Estimated by a model fitted to DFT

formula  functional  remark  result
cubic HoTl (110) covered by α-Po (100)  surrogate r2SCAN+rVV10  -  ideal work of separation (W_sep) 1.49 J/m2
hcp Lu (0001) covered by rhombohedral Ni3Se2 (01-12)  surrogate r2SCAN+rVV10  -  ideal work of separation (W_sep) 2.89 J/m2
fcc Au (100) covered by cubic Mo3Si (100)  surrogate r2SCAN+rVV10  -  ideal work of separation (W_sep) 3.2 J/m2
rhombohedral Sb2Te3 (0001) covered by hexagonal LaGa2 (10-11)  surrogate r2SCAN+rVV10  this method failed a lab check: work of separation  ideal work of separation (W_sep) 0.78 J/m2
AgMg (110) coating on B-ended MoB2 (0001)  surrogate r2SCAN+rVV10  this method has passed no lab check, and failed one on pairs that react  separation work 2.53 J/m2
D0a TaNi3 (100) covered by tetragonal CoGa3 (111)  surrogate r2SCAN+rVV10  -  ideal work of separation (W_sep) 3.29 J/m2
SnSe (100) [Pnma] covered by cubic Cu3Au (110)  surrogate r2SCAN+rVV10  this method failed a lab check: work of separation  ideal work of separation (W_sep) 1.22 J/m2
P6/mmm MgB2(0001) on P4/mbm Nb3B2(100)  surrogate r2SCAN+rVV10  -  ideal work of separation (W_sep) 5.29 J/m2
cubic HoTl (110) covered by pyrite-type PdSb2 (110)  surrogate r2SCAN+rVV10  -  ideal work of separation (W_sep) 2.31 J/m2
cubic KTaO3 (110) covered by bcc Nb (111)  surrogate r2SCAN+rVV10  this method failed a lab check: work of separation  ideal work of separation (W_sep) 2.02 J/m2
Fm-3m ThN(111) on R-3 YI3(0001)  surrogate r2SCAN+rVV10  this method failed a lab check: work of separation  ideal work of separation (W_sep) 0.53 J/m2
P63/mmc Ti2AlN(0001) on C2/c Ta6S(10-1)  surrogate r2SCAN+rVV10  -  ideal work of separation (W_sep) 4.11 J/m2
rhombohedral Ca2Pt3O8 (0001) covered by cubic YH2 (111)  surrogate r2SCAN+rVV10  this method failed a lab check: work of separation  ideal work of separation (W_sep) 4.19 J/m2
monoclinic BiS2 (110) covered by tetragonal HfH2 (101)  surrogate r2SCAN+rVV10  this method failed a lab check: work of separation  ideal work of separation (W_sep) 1.56 J/m2
orthorhombic Sr2In2O5 (100) covered by monoclinic AlNbO4 (001)  surrogate r2SCAN+rVV10  -  ideal work of separation (W_sep) 1.51 J/m2
cubic AgBr (110) covered by cubic SrF2 (110)  surrogate r2SCAN+rVV10  -  ideal work of separation (W_sep) 0.53 J/m2